Surrogate-model predictions

1. HfO2 (space group Pca21), P on Hf's site next to a vacancy of O: estimated HSE06 (remark: shallow levels aren't counted) transition level ε(+/-) measured down from the CBM 1.86 eV